Values estimated by a neural network (not calculations):

tetragonal Ba2MgPt4Sb3 (space group P-4m2, no. 115), (001) face by ML-r²SCAN => work function 2.42 eV
monoclinic Be2TaBO6 (space group P21/c, no. 14) by ML-B3LYP => static dielectric constant 14.2